Estimates only: a machine-learned model predicted what each named method would give, and no value below is a calculation or measurement. Some random noise has been added.

Checked the ML-estimated r2SCAN meta-GGA relaxed work of separation (cost per unit area of detaching the film, with the impurity on the more favourable face) for an interface holding S impurities at 1.1e15 cm⁻² between V (110) and LaAlO₃ (112̄0) (remark: not checked against measurements) and got about 0.2 J m-2.
For a system consisting of Y (0001) on ε-TaN-structured TaN (101̄1) with a sheet density of 5.0e14 F atoms per cm² between them (remark: not checked against measurements), the ML-estimated r2SCAN meta-GGA work of separation is about 2.22 J m-2.
According to ML-estimated HSE06 hybrid DFT, the defect-pair binding energy (all species neutral, positive for attraction) for As occupying one Mo site and an extra Na atom on the monolayer in adjacent positions in the single-layer MoSe₂ lattice equals 2.39 eV.
Evaluating the segregation energy (dopant energy at the best interface site minus that inside the semiconductor) for a single Ni interstitial at the interface that Si (001) forms with a-TiO₂ (remark: an idealized interface; a learned potential made the glass) with ML-estimated r2SCAN meta-GGA gives about -0.56 eV.
As for a complex of substitutional nickel and sulfur at an interstitial site in silicon-I, the binding energy (positive if they attract) (between neutral defects) with ML-estimated HSE06 hybrid DFT comes out at 1.3 eV.
The ML-estimated r2SCAN meta-GGA value of the best-site segregation energy for an interface between Er₂Pt (relaxed from COD 1524412) and Si (001) containing substitutional B on the Si site (remark: an idealized interface) is about -1.0 eV.
For lithium substituting for tungsten neighboring an interstitial manganese atom in 2H-WS$_{2}$ (P6$_{3}$/mmc, #194), the binding energy (positive if they attract) (between neutral defects) expected from ML-estimated HSE06 hybrid DFT is 4.2 eV.
Using ML-estimated r2SCAN meta-GGA, we find that the film-substrate work of separation (including relaxation, with the impurity remaining on the surface where it is more stable) for the Ba (110)/MoC (101̄0) junction incorporating B at a dose of 1.1e15 cm^-2 (remark: not checked against measurements) is 2.4 J m-2.
ML-estimated HSE06 hybrid DFT predicts the interstitial-to-cluster binding energy for the complex formed when W at an interstitial site joins the vacancy-centred BiV cluster in silicon-I (remark: all defects neutral) to be 2.6 eV.
For interstitial Ti placed at the a-Ho₂Si₂O₇-on-Si (001) interface (remark: an idealized interface; a learned potential made the glass), the segregation energy (negative when the best interface site is more stable than a site inside the semiconductor) expected from ML-estimated r2SCAN meta-GGA is about -4.60 eV.
The predicted binding energy of the complex (isolated defects minus complex) for neutral pair from neutral constituents for a H atom occupying a Ge lattice site neighboring a Sr atom occupying a Ge lattice site in zincblende Si<sub>0.5</sub>Ge<sub>0.5</sub> (F-43m, alloy in an ordered configuration), using ML-estimated HSE06 hybrid DFT, is 2.46 eV.
The ML-estimated HSE06 hybrid DFT functional places the binding energy (isolated defects minus complex) for neutral defects for a P-for-Se substitution next to a Br-for-Se substitution in zincblende zinc selenide (No. 216) at 2.55 eV.
Entry for Pd on Ge's site next to interstitial S in zinc-blende SiGe (F-43m, an ordered alloy): ML-estimated HSE06 hybrid DFT pair binding energy for neutral pair from neutral constituents (positive if bound) = 1.52 eV.
Density functional theory with ML-estimated r2SCAN+rVV10 puts the film-substrate work of separation (including relaxation, with the impurity remaining on the surface where it is more stable) for Ir (001)/Bi₂O₃ (010) with 2.5 atoms/nm² of O between film and substrate (remark: this method failed a lab check: a work of adhesion's change between two substrates) at 1.36 J m-2.
